Approximate values from a learned model for possibly hypothetical materials.

## Fm-3m SnF3(100) on C2/c BiVO4(11-1)
ML-r2SCAN+rVV10 with HSE06 band edges results
VBM of SnF3 relative to BiVO4: -0.32 eV